{"formula": "CrI6In", "sg": "C2, no. 5", "xc": "ML-hybrid DFT (HSE06)", "estimated band gap [eV]": 1.95}
{"formula": "Li2SrSn2Se4", "sg": "P21", "xc": "ML-DD-RSH-CAM with spin-orbit coupling", "estimated band gap [eV]": 1.79}
{"formula": "P16Ta3Ti", "sg": "P2_1/c, no. 14", "xc": "ML-hybrid DFT (HSE06)", "estimated band gap [eV]": 0.00}
{"formula": "F17H16HgMn2O2", "sg": "P2_1, no. 4", "xc": "ML-hybrid DFT (HSE06)", "estimated band gap [eV]": 3.43}
{"formula": "InTiSn3", "sg": "Pnma", "xc": "ML-hybrid DFT (HSE06)", "estimated band gap [eV]": 0.00}
{"formula": "InK3Te3", "sg": "P2_1/c, no. 14", "xc": "ML-hybrid DFT (HSE06)", "estimated band gap [eV]": 2.56}
{"formula": "AlAs6Ir", "sg": "C2/m, no. 12", "xc": "ML-hybrid DFT (HSE06)", "estimated band gap [eV]": 0.05}
{"formula": "NiO6RuSr2", "sg": "I4/m, no. 87", "xc": "ML-hybrid DFT (HSE06)", "estimated band gap [eV]": 0.12}
{"formula": "NbO6Rb2Ta", "sg": "Cm, no. 8", "xc": "ML-hybrid DFT (HSE06)", "estimated band gap [eV]": 3.76}
{"formula": "AsCaMg2Sb", "sg": "Pnma, no. 62", "xc": "ML-HSE06+D3", "estimated band gap [eV]": 1.38}
{"formula": "AsSeSn", "sg": "P-3m1, no. 164", "xc": "ML-HSE06 with spin-orbit coupling", "estimated band gap [eV]": 0.00}
{"formula": "Ba2ScSe8Y3", "sg": "P-1, no. 2", "xc": "ML-hybrid DFT (HSE06)", "estimated band gap [eV]": 2.26}
{"formula": "BiSbSeSn", "sg": "Pmm2, no. 25", "xc": "ML-hybrid DFT (HSE06)", "estimated band gap [eV]": 0.00}
{"formula": "Al6Sb4Te3", "sg": "R3, no. 146", "xc": "ML-hybrid DFT (HSE06)", "estimated band gap [eV]": 1.87}
{"formula": "AuBiNi8Pd7Sn2", "sg": "Immm, no. 71", "xc": "ML-hybrid DFT (HSE06)", "estimated band gap [eV]": 0.00}
{"formula": "CaEuH5", "sg": "I4_1md, no. 109", "xc": "ML-hybrid DFT (HSE06)", "estimated band gap [eV]": 1.25}
{"formula": "CsFe6Nd3O14", "sg": "R3m, no. 160", "xc": "ML-hybrid DFT (HSE06)", "remark": "4f levels left out", "estimated band gap [eV]": 2.93}
{"formula": "Br2O2Pd", "sg": "P2/m, no. 10", "xc": "ML-HSE06+D3", "estimated band gap [eV]": 0.93}
{"formula": "CsDy2P13Si3", "sg": "I-4c2, no. 120", "xc": "ML-hybrid DFT (HSE06)", "remark": "4f levels left out", "estimated band gap [eV]": 1.77}
{"formula": "GeSr2Te3", "sg": "P-3m1, no. 164", "xc": "ML-hybrid DFT (HSE06)", "estimated band gap [eV]": 2.08}
{"formula": "Bi4PSb3Se4Te12", "sg": "P2, no. 3", "xc": "ML-hybrid DFT (HSE06)", "estimated band gap [eV]": 0.63}
{"formula": "Rb3CdH5", "sg": "I4/mcm", "xc": "ML-hybrid DFT (HSE06)", "estimated band gap [eV]": 4.04}
{"formula": "K3O6SbSr2", "sg": "C2/m, no. 12", "xc": "ML-hybrid DFT (HSE06)", "estimated band gap [eV]": 4.07}
{"formula": "AlGe2Mg2P5", "sg": "I-4, no. 82", "xc": "ML-hybrid DFT (HSE06)", "estimated band gap [eV]": 2.15}